Estimates from a network trained on simulations for known or invented materials (not simulated directly)

- orthorhombic Ca<sub>5</sub>LaPd<sub>6</sub> (Cmmm), (010)-oriented surface: ML-r²SCAN work function φ 2.80 eV
- Cr<sub>3</sub>Si on 4H-SiC (0001): ML-r2SCAN with HSE06 band edges (remark: this method failed a lab check) Φ<sub>Bn</sub> 1.23 eV
- Sb on diamond (110): ML-r2SCAN with HSE06 band edges (remark: this method failed a lab check) Φ<sub>Bn</sub> 4.14 eV
- triclinic MgMnScO<sub>4</sub> (P-1): ML-r2SCAN+U formation energy per atom -2.97 eV per atom
- monoclinic K<sub>4</sub>FeTe<sub>3</sub> (C2/c), interstitial neon atom, growth conditions most conducive to defect formation: ML-r2SCAN+rVV10 with HSE06 band edges (remark: further charges may be stable) formation energy ΔE<sub>f</sub> with the Fermi level at the center of the bandgap 1.07 eV
- monoclinic Ag<sub>2</sub>TaSbO<sub>6</sub> (P2<sub>1</sub>): ML-r2SCAN+rVV10 m<sub>h</sub>* 5.0 m_0
- trigonal LaYRh<sub>2</sub>Ga<sub>2</sub> (P-3m1), (10-10)-oriented surface: ML-r²SCAN work function φ 3.31 eV
- monoclinic Sn(NH<sub>3</sub>)Br<sub>2</sub> (Cc): ML-r²SCAN estimated band gap 2.87 eV
- monoclinic SiV<sub>2</sub>F<sub>6</sub> (C2/m): ML-r2SCAN+rVV10 K<sub>0</sub> 35.0 GPa
- LaHf5Sc2C5N (Pmm2): ML-r²SCAN K<sub>0</sub> 157 GPa
- AgAu3Sc4O8 (P63/mmc): ML-PBEsol K<sub>0</sub> 145 GPa
- orthorhombic Zr<sub>3</sub>BN<sub>5</sub> (Pmmm): ML-r²SCAN modulus of rigidity 100 GPa